Estimated by a model fitted to DFT

Au(001) bonded to B-terminated aluminium diboride-type MgB2(10−14) | ML-estimated r²SCAN+rVV10 (remark: this method has passed no lab check, and failed one on pairs that react) | work of separation 2.4 J/m²
TiAl(001) on BaO(100) | ML-estimated r²SCAN+rVV10 (remark: this method failed a lab check: work of separation) | work of separation 1.8 J/m²
SrPd5(0001) on PtTe(0001) | ML-estimated r²SCAN+rVV10 | work of separation 2 J/m²
PdGa(100) on δ-NbN(100) | ML-estimated r²SCAN+rVV10 | work of separation 1.7 J/m²
ThNi2(10-10) on AgI(110) | ML-estimated r²SCAN+rVV10 (remark: this method failed a lab check: work of separation) | work of separation 1.7 J/m²
BaF2(110) on Cs2TeCl6(110) | ML-estimated r²SCAN+rVV10 | work of separation 0.2 J/m²
VP(10-10) on ZnRh2O4(100) | ML-estimated r²SCAN+rVV10 (remark: this method failed a lab check: work of separation) | work of separation 2.7 J/m²
Ti5Al2C3(0001) on RbHgF3(110) | ML-estimated r²SCAN+rVV10 (remark: this method failed a lab check: work of separation) | work of separation 4.8 J/m²
RuB2(110) on YSe(100) | ML-estimated r²SCAN+rVV10 | work of separation 2 J/m²
Pnma CoB(210) on P63/mmc Zr(0001) | ML-estimated r²SCAN+rVV10 | work of separation 4.6 J/m²
ferroelectric orthorhombic HfO2(210) on ferroelectric orthorhombic ZrO2(210) | ML-estimated r²SCAN+rVV10 | work of separation 2.3 J/m²
TiRe(110) on TiN(100) | ML-estimated r²SCAN+rVV10 | work of separation 3.1 J/m²
Cu(100) on AuSn4(010) | ML-estimated r²SCAN+rVV10 | work of separation 2 J/m²